Estimates for ideal, clean interfaces

Ga(111)/MgCu2(111) junction by ML-estimated r²SCAN+rVV10 -> ideal work of separation 2.57 J/m2
Na2Se(111)/ZnSe(110) junction by ML-estimated r²SCAN+rVV10 -> ideal work of separation 0.26 J/m2
Ga(010)/MoN(0001) by ML-estimated r²SCAN+rVV10 (remark: this method has passed no lab check, and failed one on pairs that react) -> ideal work of separation 2.15 J/m2
FeRh(110)/LaSe(100) junction by ML-estimated r²SCAN+rVV10 -> ideal work of separation 2.1 J/m2
HoRh(111)/InTe(111) junction by ML-estimated r²SCAN+rVV10 -> ideal work of separation 2.34 J/m2
Mg3Nb6O11(01-12)/LiI(100) junction by ML-estimated r²SCAN+rVV10 -> ideal work of separation 0.8 J/m2
LaInO3(001)/IrP3(110) junction by ML-estimated r²SCAN+rVV10 -> ideal work of separation 1.3 J/m2
SiGe(110)/CaTiO3(100) junction by ML-estimated r²SCAN+rVV10 -> ideal work of separation 1.83 J/m2
Te(10-10)/RbSmSe2(10-14) junction by ML-estimated r²SCAN+rVV10 -> ideal work of separation 0.37 J/m2
Zr3Te(100)/InBi(001) junction by ML-estimated r²SCAN+rVV10 -> ideal work of separation 1.94 J/m2